Task: estimate the ML-r²SCAN+rVV10 result for an α-Al(111)/tetragonal Cu2ZnSiTe4(110) stack (remark: this method failed a lab check).
Answer: work of interfacial separation 0.85 J/m²

Q: What does ML-r²SCAN+rVV10 with HSE06 band edges give for tetragonal TaAs(001) deposited on hexagonal CdSe(10-10) (remark: this method failed a lab check)?
A: The electron Schottky barrier is -0.08 eV.

Q: What does ML-DFT-r2SCAN give for TiSiH in No. 63?
A: The estimated band-gap energy is 0.00 eV.

Q: What does ML-DFT-r2SCAN give for MnMgAl(10-10) in No. 194?
A: The work function Φ is 3.86 eV.

Task: estimate the ML-HSE06 on a learned potential's paths result for Ba hopping between interstitial positions in Ba5SrO6 in No. 12 (ion charge: 2, path: the easiest).
Answer: barrier height for migration 0.52 eV

Q: What does ML-DFT-HSE06 give for the (011) face of strontium metaborate (SrB2O4) in No. 56 (from the bulk band edges)?
A: The valence band maximum below the vacuum level is 7.76 eV.

Q: What does ML-r²SCAN+rVV10 give for C16H16BFeP in No. 2?
A: The m_e* is 8.5 m_e.

Task: estimate the ML-DFT-r2SCAN result for Na2LiAs2 in No. 12.
Answer: ρ(300 K) 62 uOhm cm

Q: What does ML-DFT-HSE06 give for Mg2Ni2H in No. 15?
A: The estimated band-gap energy is 0.00 eV.

Q: What does ML-DFT-r2SCAN give for the interface between Ca3Al and a-HfSiO4 (remark: a learned potential made the glass; this method failed a lab check)?
A: The gate electrode EWF is 3.64 eV.

Task: estimate the ML-r²SCAN+rVV10 result for a CsCl-type NdZn(110)/cubic Mg2Ge(111) stack (remark: this method failed a lab check).
Answer: work of interfacial separation 1.26 J/m²

Q: What does ML-r²SCAN+rVV10 give for Zr2NiRh5(100) in No. 55?
A: The work function Φ is 4.46 eV.